Surrogate-model predictions

Compound	System	Functional	Binding energy, neutral complex from neutral partners [eV]
cuprite Cu2O	nearest-neighbor pair of interstitial Co and a K_Cu substitution	ML-predicted HSE06	0.14